Neural-network predictions for real and hypothetical materials:

formula & symmetry & method & imaginary part of the dielectric function at 633 nm \\
\hline
P3Sc2Y & #164 & ML-DFT (r2SCAN) & 13 \\
Co3Cr3Hf3Se10 & #12 & ML-DFT (r2SCAN) & 9 \\
MgPd4SnZr2 & #166 & ML-DFT (r2SCAN) & 12 \\
Au2NiZn2 & #59 & ML-DFT (r2SCAN) & 16 \\
Ge2Ni2Sc & #218 & ML-DFT (r2SCAN) & 14 \\
Al3Ge2SbSr3 & #189 & ML-DFT (r2SCAN) & 24 \\
Cd2Fe4La3Rb30 & #5 & ML-DFT (r2SCAN) & 5 \\
AgAlZn2 & #166 & ML-DFT (r2SCAN) & 25 \\
La2CaPt3Ge4 & P-4m2 & ML-DFT (r2SCAN) & 14 \\
GaRh2SnSr & #107 & ML-DFT (r2SCAN) & 17 \\
Sr2Au3SbGe4 & P-4m2 & ML-DFT (r2SCAN) & 18 \\
Pd3RhZr2 & #99 & ML-DFT (r2SCAN) & 14 \\